Approximate values: calculated results with some random noise added.

In approximate DFT-HSE06, the binding energy Eb for Ca_Ga⁰ + F_O⁺¹ ⇌ (Ca_Ga-F_O)⁺¹ (energy released on pairing) associated with a fluorine–calcium defect pair (F_O–Ca_Ga) in monoclinic Ga₂O₃ is 0.91 eV.
Approximate DFT-HSE06 predicts the binding energy Eb for Fermi energy at the valence band edge (energy released on pairing) for a gallium–magnesium defect pair (Gaᵢ–Mg_Ga) in wurtzite GaN (P6₃mc) (remark: Mg_Ga–Ga_i(+2) has rearranged away from the named sites) to be 3.90 eV.
For a silicon–phosphorus defect pair (Si_N–P_Si) in β-Si₃N₄ (remark: P_Si–Si_N(0) can rearrange into a lower defect; P_Si–Si_N can rearrange into a lower defect), the approximate DFT-r2SCAN binding energy Eb for P_Si⁺¹ + Si_N⁻¹ ⇌ (P_Si-Si_N)⁰ (energy released on pairing) is about 3.1 eV.
According to approximate DFT-HSE06, the binding energy Eb for W_Hf⁺² + Hᵢ⁺¹ ⇌ (W_Hf-Hᵢ)⁺³ (energy released on pairing) for W on Hf's site next to interstitial H in monoclinic HfO2 (P21/c) equals about -0.2 eV.
For a system consisting of Si on As's site next to Si on Ga's site in zinc-blende GaAs (F-43m), the approximate DFT-HSE06 binding energy Eb for Si_As⁻¹ + Si_Ga⁺¹ ⇌ (Si_As-Si_Ga)⁰ (energy released on pairing) is 0.8 eV.
We consider a phosphorus–gallium defect pair (P_Si–Ga_Si) in α-quartz SiO₂ (P3₂21) (remark: the host may rearrange around Ga_Si–P_Si(-2)), for which the approximate DFT-r2SCAN binding energy Eb for Ga_Si⁻¹ + P_Si⁻¹ ⇌ (Ga_Si-P_Si)⁻² (energy released on pairing) is about 0.10 eV.
